Properties predicted by machine learning for known or invented materials (not simulated directly).

As$_8$Ge$_3$K$_{13}$Nb$_2$P$_3$Tl$_2$ (Pmc2$_1$) | ML-r2SCAN+rVV10 | m$_h$* 2.7 m_0
Ti$_3$AlC(100) (Pm-3m) contact to GaP(110) (F-43m) | ML-r2SCAN+rVV10 with HSE06 band edges (remark: this method failed a lab check) | n-type Schottky barrier height 1.0 eV
BiBrPbSe$_2$ (C2/m) | ML-HSE06 | predicted band gap 1.5 eV
ErHgRbTe$_3$ (Cmcm) | ML-HSE06 (remark: 4f levels left out) | predicted band gap 1.6 eV
Cd$_3$N$_2$Sb$_4$Sn$_3$ (P-4m2) | ML-r2SCAN+rVV10 | direction-averaged coefficient of linear thermal expansion (CLTE) at room temperature 6 10⁻⁶/K
B$_3$Mo$_2$RhTa (Cmcm) | ML-r²SCAN | heat of formation -0.6 eV/atom
BaCa$_8$Ni$_8$O$_{48}$Ru$_8$Y$_7$ (P1) | ML-r²SCAN | incompressibility 168 GPa
Pd(Na) alloy at 600 K | ML-r²SCAN | Gibbs energy of GB segregation -0.2 eV